Estimates for ideal, clean interfaces

According to ML-r2SCAN+rVV10, a film of Pnnm PtGe$_{2}$(010) on Pm$\bar{3}$m FeNi$_{3}$(111) has an ideal work of separation of 2.99 J/m2.
At the ML-r2SCAN+rVV10 level, a film of Im$\bar{3}$m W(100) on P$\bar{3}$m1 HfS$_{2}$(0001) (remark: this method failed a lab check: work of separation) shows an ideal work of separation of 2.09 J/m2.
At the ML-r2SCAN+rVV10 level, Im-3m Li(110) on Fm-3m RbBr(100) (remark: this method failed a lab check: work of separation) shows an ideal work of separation of 0.24 J/m2.
According to ML-r2SCAN+rVV10, a film of P6$_{3}$/mmc Ti$_{2}$GaN(10$\bar{1}$0) on I4/mmm TiAl$_{3}$(001) has an ideal work of separation of 2.06 J/m2.
According to ML-r2SCAN+rVV10, a film of Pbcn W$_{2}$C(101) on P4/mbm Hf$_{3}$Si$_{2}$(100) has an ideal work of separation of 4.84 J/m2.
According to ML-r2SCAN+rVV10, Im-3m Ta(100) on P-4m2 InGaSb2(001) [zincblende (100)] (remark: this method failed a lab check: work of separation) has an ideal work of separation of 2.76 J/m2.
At the ML-r2SCAN+rVV10 level, a film of R$\bar{3}$m CsICl$_{2}$(10$\bar{1}$1) on I4/mmm Th$_{2}$N$_{2}$Te(103) shows an ideal work of separation of 1.35 J/m2.
At the ML-r2SCAN+rVV10 level, a film of I4/mcm Ta$_{2}$B(211) on P2$_{1}$2$_{1}$2 As$_{2}$SO$_{6}$(001) (remark: this method failed a lab check: work of separation) shows an ideal work of separation of 1.79 J/m2.
At the ML-r2SCAN+rVV10 level, a film of Im$\bar{3}$m Na(110) on P$\bar{3}$m1 Mg$_{3}$Nb$_{6}$O$_{11}$(11$\bar{2}$0) (remark: this method failed a lab check: work of separation) shows an ideal work of separation of 1.28 J/m2.
According to ML-r2SCAN+rVV10, Pnma La2TiO5(001) on Cmc21 Sr2Nb2O7(010) has an ideal work of separation of 1.46 J/m2.
At the ML-r2SCAN+rVV10 level, Pm-3m ZrIr3(110) on P-3m1 HfTe2(0001) shows an ideal work of separation of 1.8 J/m2.
At the ML-r2SCAN+rVV10 level, P63/mmc CrSb(10-10) on Pnma TiB(101) shows an ideal work of separation of 2.61 J/m2.
At the ML-r2SCAN+rVV10 level, an Y(0001) coating on Ru-terminated caesium chloride-type RuSi(111) (remark: this method has passed no lab check, and failed one on pairs that react) shows an ideal work of separation of 3.92 J/m2.
According to ML-r2SCAN+rVV10, a film of P6/mmm LaZn$_{5}$(10$\bar{1}$0) on I4$_{1}$/a BaWO$_{4}$(001) (remark: this method failed a lab check: work of separation) has an ideal work of separation of 0.87 J/m2.
At the ML-r2SCAN+rVV10 level, a film of I4/mcm CuAl$_{2}$(101) on Pmmn Cu$_{3}$Al(100) shows an ideal work of separation of 2.84 J/m2.
At the ML-r2SCAN+rVV10 level, a film of P6$_{3}$/m Ti$_{3}$Se$_{4}$(10$\bar{1}$0) on Fm$\bar{3}$m LaBi(100) shows an ideal work of separation of 1.14 J/m2.